At the ML-r2SCAN with HSE06's shift level, amorphous Ta58Nb34Si8 oxide (remark: a learned potential made the glass; this method failed a lab check) shows an estimated Tauc bandgap E_g of 4.4 eV.